Surrogate-model predictions

When the (Nb_Zr–Cl_O) defect complex in baddeleyite (ZrO₂) is calculated with estimated HSE06 hybrid DFT, the pair binding energy (neutral pair from neutral constituents, positive = bound) is 1.07 eV.
When the (Clᵢ–Hf_La) defect complex in hexagonal La₂O₃ is calculated with ML-estimated HSE06 hybrid DFT, the pair binding energy (neutral pair from neutral constituents, positive = bound) is 2.94 eV.
We ran surrogate HSE06 hybrid DFT on the (W_Hf–C_O) defect complex in monoclinic HfO₂ and found that its pair binding energy (Fermi level at the host's own trapped hole's level, positive = bound) is -2.31 eV.
We ran ML-estimated HSE06 hybrid DFT on the (Feᵢ–Na_Cu) defect complex in cuprite Cu₂O (remark: shallow levels aren't counted) and found that its transition level ε(2+/+) measured from the VBM is 0.52 eV.
When the (Oᵢ–Clᵢ) defect complex in Si is calculated with estimated HSE06 hybrid DFT, the pair binding energy (Clᵢ⁺ + Oᵢ⁰ -> (Clᵢ-Oᵢ)⁺, positive = bound) is 0.72 eV.
We ran ML-HSE06 hybrid DFT on the (Coᵢ–Na_Al) defect complex in sapphire (Al₂O₃) and found that its pair binding energy (neutral pair from neutral constituents, positive = bound) is 9.71 eV.
When the (Crᵢ–Sb_Ge) defect complex in Ge is calculated with ML-estimated HSE06 hybrid DFT, the pair binding energy (Sb_Ge⁺ + Crᵢ⁰ -> (Sb_Ge-Crᵢ)⁺, positive = bound) is 0.15 eV.
When Al migration by the vacancy mechanism in InP (F-43m) (zinc-blende, on In's site, paired with a vacancy of In, charge -3) is calculated with ML-predicted r2SCAN meta-GGA, the migration barrier is 2.2 eV.
When Ga on Si's site next to Mn on Si's site in ZrSiO4 (I41/amd) is calculated with surrogate HSE06 hybrid DFT (remark: shallow levels aren't counted), the transition level ε(2-/3-) measured from the VBM is 4.44 eV.
We ran estimated r2SCAN meta-GGA on Coᵢ migration in GaP (singly positive) and found that its migration barrier is 0.7 eV.
When B on Si's site next to Mg on Si's site in Si2N2O (Cmc21) is calculated with ML-estimated HSE06 hybrid DFT (remark: shallow levels aren't counted), the transition level ε(+/0) measured from the VBM is 0.45 eV.
When the (Cuᵢ–Ge_Si) defect complex in quartz (SiO₂) (P3₂21) is calculated with estimated HSE06 hybrid DFT (remark: shallow levels aren't counted), the transition level ε(2+/+) measured from the VBM is 1.32 eV.
When In on Ga's site next to Sc on Ga's site in beta-Ga2O3 (C2/m) is calculated with estimated HSE06 hybrid DFT, the pair binding energy (n-type limit, E_F = E_c, positive = bound) is 0.01 eV.
When Al on C's site next to interstitial Cl in 4H-SiC (P63mc) is calculated with ML-predicted HSE06 hybrid DFT, the pair binding energy (Al_C⁺ + Clᵢ⁺ -> (Al_C-Clᵢ)²⁺, positive = bound) is 0.91 eV.
When Hf on Ga's site next to W on Ga's site in wurtzite GaN (P63mc) is calculated with surrogate HSE06 hybrid DFT, the pair binding energy (Hf_Ga⁺ + W_Ga⁺ -> (Hf_Ga-W_Ga)²⁺, positive = bound) is -0.21 eV.
We ran estimated HSE06 hybrid DFT on the complex formed by vanadium in an interstitial position and Be on the Ge site in α-quartz GeO₂ (P3₁21) and found that its pair binding energy (Be_Ge²⁻ + vanadiumᵢ⁺ -> (Be_Ge-vanadiumᵢ)⁻, positive = bound) is 2.84 eV.
When the (Sc_In–Be_In) defect complex in ZnGaInO₄ (P2/m) (an ordered alloy) is calculated with ML-predicted HSE06 hybrid DFT, the pair binding energy (neutral pair from neutral constituents, positive = bound) is 0.11 eV.
When the (C_S–Al_Mo) defect complex in molybdenite (MoS₂) (P6₃/mmc) is calculated with ML-HSE06 hybrid DFT (remark: shallow levels aren't counted), the transition level ε(-/2-) measured from the VBM is 0.69 eV.
We ran ML-predicted HSE06 hybrid DFT on the (Crᵢ–N_C) defect complex in diamond (C) and found that its pair binding energy (N_C⁺ + Crᵢ⁺ -> (N_C-Crᵢ)²⁺, positive = bound) is 0.37 eV.
We ran ML-estimated HSE06 hybrid DFT on the (Sn_Y–F_O) defect complex in bixbyite Y₂O₃ and found that its pair binding energy (n-type limit, E_F = E_c, positive = bound) is 0.71 eV.
We ran ML-HSE06 hybrid DFT on the (Nᵢ–Liᵢ) defect complex in cubic In₂O₃ (remark: shallow levels aren't counted) and found that its transition level ε(3+/2+) measured from the VBM is 0.9 eV.
We ran ML-estimated HSE06 hybrid DFT on the (V_Te–S_Te) defect complex in CdTe (remark: shallow levels aren't counted) and found that its transition level ε(2+/0) measured from the VBM is 1.09 eV.
We ran ML-predicted HSE06 hybrid DFT on C on N's site next to Sn on Si's site in β-Si3N4 (P63/m) and found that its pair binding energy (C_N⁺ + Sn_Si⁰ -> (C_N-Sn_Si)⁺, positive = bound) is 0.32 eV.
We ran surrogate r2SCAN meta-GGA on Gaᵢ migration in bulk 2H-WSe₂ (singly positive) and found that its migration barrier is 1.39 eV.
When the (Cᵢ–Ta_Sn) defect complex in rutile SnO₂ (P4₂/mnm) is calculated with estimated HSE06 hybrid DFT, the pair binding energy (neutral pair from neutral constituents, positive = bound) is 0.54 eV.
When the (Sr_Si–Cl_O) defect complex in hafnon (HfSiO₄) is calculated with estimated HSE06 hybrid DFT (remark: shallow levels aren't counted), the transition level ε(-/3-) measured from the VBM is 6.78 eV.
We ran ML-estimated HSE06 hybrid DFT on the (P_Al–Mn_Al) defect complex in AlN and found that its pair binding energy (Mn_Al⁻ + P_Al⁻ -> (Mn_Al-P_Al)²⁻, positive = bound) is 0.2 eV.
We ran ML-predicted HSE06 hybrid DFT on the (V_Hf–N_O) defect complex in ordered Hf₀.₅Zr₀.₅O₂ (Pc) (an ordered alloy) and found that its pair binding energy (N_O²⁺ + V_Hf⁻ -> (N_O-V_Hf)⁺, positive = bound) is 4.99 eV.
When the (Fᵢ–In_Ga) defect complex in GaAs is calculated with ML-estimated HSE06 hybrid DFT, the pair binding energy (neutral pair from neutral constituents, positive = bound) is 0.01 eV.
When the (Se_O–Nb_Ti) defect complex in rutile TiO₂ is calculated with ML-estimated HSE06 hybrid DFT (remark: shallow levels aren't counted), the transition level ε(3+/+) measured from the VBM is 1.18 eV.
When As migration by the interstitial mechanism in YF3 (Pnma) (orthorhombic, charge +3) is calculated with ML-estimated HSE06 hybrid DFT, the migration barrier is 1.7 eV.
When the (Kᵢ–Al_Mg) defect complex in MgO is calculated with estimated HSE06 hybrid DFT, the pair binding energy (p-type limit, E_F = E_v, positive = bound) is -0.31 eV.